Values estimated by a neural network for real and hypothetical materials (not calculations).

We ran ML-r2SCAN with HSE06 band edges on Li incorporated on the Mg sublattice (Li_Mg) in calcium magnesium oxide Ca3MgO4 (space group Cmmm) (growth conditions giving the lowest defect formation energy) (remark: further charges may be stable) and found that its midgap formation energy is -0.87 eV.

We ran ML-r2SCAN with HSE06 band edges on Al incorporated on the Zn sublattice (Al_Zn) in Ga2ZnSiAs4 (space group I-42m) (growth conditions giving the lowest defect formation energy) (remark: further charges may be stable) and found that its midgap formation energy is 0.39 eV.

We ran ML-r2SCAN+rVV10 with HSE06 band edges on Ge on P's site in SrCaP2 (space group P-62m) (in the growth that favours it most) (remark: further charges may be stable) and found that its midgap formation energy is 1.36 eV.

When As incorporated on the Si sublattice (As_Si) in SiC (space group P6_3mc) is calculated with an ML model of the study of a defect (r2SCAN, against HSE06's band edges) (remark: further charges may be stable), the mid-gap defect formation energy in the most favourable chemical-potential limit is 1.60 eV.

We ran an ML model of the study of a defect (r2SCAN+rVV10, against HSE06's band edges, with one trapped carrier's self-interaction removed) on Tm incorporated on the Er sublattice (Tm_Er) in erbium chromium sulfide Er2CrS4 (space group Pca2_1) (remark: further charges may be stable) and found that its mid-gap defect formation energy in the most favourable chemical-potential limit is 0.06 eV.

We ran ML-r2SCAN with HSE06 band edges on F incorporated on the S sublattice (F_S) in Ag3PS4 (space group Pmn2_1) (growth conditions giving the lowest defect formation energy) (remark: further charges may be stable) and found that its midgap formation energy is 1.12 eV.

We ran ML-r2SCAN with HSE06 band edges on interstitial O in Bi3ScO6 (space group R-3) (in the growth that favours it most) (remark: further charges may be stable) and found that its midgap formation energy is 0.11 eV.

When vanadium incorporated on the Cu sublattice in ZnCu2SiSe2S2 (space group C2) is calculated with an ML model of the study of a defect (r2SCAN, against HSE06's band edges) (remark: further charges may be stable), the mid-gap defect formation energy in the most favourable chemical-potential limit is 2.26 eV.

We ran an ML model of the study of a defect (r2SCAN, against HSE06's band edges) on Au on Be's site in ZnBe2Se3 (space group Cc) (remark: further charges may be stable) and found that its mid-gap defect formation energy in the most favourable chemical-potential limit is 0.80 eV.

When a Cd antisite on the Na site (Cd_Na) in CdNa2Si5O12 (space group P2/c) (growth conditions giving the lowest defect formation energy) is calculated with ML-r2SCAN with HSE06 band edges (remark: further charges may be stable), the midgap formation energy is 0.26 eV.

We ran ML-r2SCAN with HSE06 band edges on V on Ga's site in Zn3Ga6Sn3As8P4 (space group P212121) (in the growth that favours it most) (remark: further charges may be stable) and found that its midgap formation energy is 1.29 eV.

We ran ML-r2SCAN with HSE06 band edges on Tl incorporated on the Zn sublattice (Tl_Zn) in ZnLaAsO (space group P4/nmm) (growth conditions giving the lowest defect formation energy) (remark: further charges may be stable) and found that its midgap formation energy is 0.96 eV.

When Sb incorporated on the Nb sublattice (Sb_Nb) in strontium niobium oxide Sr4Nb2O9 (space group P6_3/m) (growth conditions giving the lowest defect formation energy) is calculated with ML-r2SCAN with HSE06 band edges (remark: further charges may be stable), the midgap formation energy is -0.31 eV.

We ran an ML model of the study of a defect (r2SCAN, against HSE06's band edges) on H at an interstitial site (H_i) in Cd4SeS3 (space group Pmn2_1) (remark: further charges may be stable) and found that its mid-gap defect formation energy in the most favourable chemical-potential limit is 1.20 eV.

When Sb vacancy in ZnSbS2 (space group Pnma) (in the growth that favours it most) is calculated with ML-r2SCAN+rVV10 with HSE06 band edges (remark: further charges may be stable), the midgap formation energy is 1.20 eV.

We ran an ML model of the study of a defect (r2SCAN, against HSE06's band edges, with one trapped carrier's self-interaction removed) on Al at an interstitial site (Al_i) in magnesium hafnium oxide MgHfO3 (space group R-3) (remark: further charges may be stable) and found that its mid-gap defect formation energy in the most favourable chemical-potential limit is -1.09 eV.